# A fitted model's guesses for real and hypothetical materials (not simulated directly)

| compound | method | remark | elastic modulus [GPa] |
|---|---|---|---|
| amorphous As27Ge17S29Se27 | ML-r2SCAN+rVV10 | a learned potential made the glass | 17 |
| amorphous W0.42Ba0.33Si0.25OxNy (N/(N+O) = 0.16) | ML-r2SCAN+rVV10 | a learned potential made the glass | 48 |
| amorphous La0.94B0.05Si0.01OxNy (N/(N+O) = 0.06) | ML-r2SCAN+rVV10 | a learned potential made the glass | 75 |
| amorphous Ge48Te31Se21 | ML-r2SCAN+rVV10 | a learned potential made the glass | 28 |
| amorphous Al0.43Ti0.31Hf0.16Sn0.1OxNy (N/(N+O) = 0.07) | ML-r2SCAN+rVV10 | a learned potential made the glass | 147 |
| amorphous N21Si8W71 (2.542 g/cm3) | ML-r2SCAN+rVV10 | a learned potential made the glass | 291 |
| amorphous Co43B22Fe35 | ML-DFT (r2SCAN) | a learned potential made the glass; the modulus is about 15% above a fully relaxed glass's | 185 |
| amorphous Si–N–H (82 at.% Si, 4 at.% N and 14 at.% H, 2.093 g/cm3) | ML-r2SCAN+rVV10 | a learned potential made the glass | 91 |
| amorphous Ge54Zn42B4 oxynitride with 11% N | ML-r2SCAN+rVV10 | a learned potential made the glass | 80 |
| amorphous Te49Bi34Ge11Zn6 oxide | ML-r2SCAN+rVV10 | a learned potential made the glass | 45 |
| amorphous P21Se44Te35 | ML-r2SCAN+rVV10 | a learned potential made the glass | 16 |
| amorphous B4Fe53Si28Ti15 | ML-DFT (r2SCAN) | a learned potential made the glass; the modulus is about 15% above a fully relaxed glass's | 161 |